According to ML-r2SCAN+rVV10, the BaWO4(101)/Pb(111) interface (remark: this method failed a lab check) has an ideal work of separation of 0.3 J/m^2.
At the ML-r2SCAN+rVV10 level, the ZrSi(210)/Pt(001) interface (remark: this method failed a lab check) shows an ideal work of separation of 4.9 J/m^2.
At the ML-r2SCAN+rVV10 level, the NaF(001)/Ir(111) interface (remark: this method failed a lab check) shows an ideal work of separation of 0.4 J/m^2.
According to ML-r2SCAN+rVV10, the BaO(110)/NiAl(110) interface (remark: this method failed a lab check) has an ideal work of separation of 1.4 J/m^2.
At the ML-r2SCAN+rVV10 level, CoAl(110) on La2SiO5(100) (X1 oxyorthosilicate structure) (remark: this method failed a lab check) shows an ideal work of separation of 1.1 J/m^2.
At the ML-r2SCAN+rVV10 level, the BaO(110)/La(111) interface (remark: this method failed a lab check) shows an ideal work of separation of 1.5 J/m^2.
According to ML-r2SCAN+rVV10, the NaTaO3(001)/Mo(110) interface (remark: this method failed a lab check) has an ideal work of separation of 1.9 J/m^2.
According to ML-r2SCAN+rVV10, the B-ended ScB2(11−21)/Al(001) interface (remark: this method failed a lab check) has an ideal work of separation of 3.0 J/m^2.
According to ML-r2SCAN+rVV10, the Mo2C(111)/Nb(110) interface (remark: this method failed a lab check) has an ideal work of separation of 4.3 J/m^2.
According to ML-r2SCAN+rVV10, the LiTaO3(10−10)/CoAl(110) interface (remark: this method failed a lab check) has an ideal work of separation of 1.2 J/m^2.
At the ML-r2SCAN+rVV10 level, the polar orthorhombic hafnia-type HfO2(210)/CuAu(101) interface (remark: this method failed a lab check) shows an ideal work of separation of 1.1 J/m^2.
According to ML-r2SCAN+rVV10, Ni(111) on Li2CO3(001) (zabuyelite structure) (remark: this method failed a lab check) has an ideal work of separation of 0.5 J/m^2.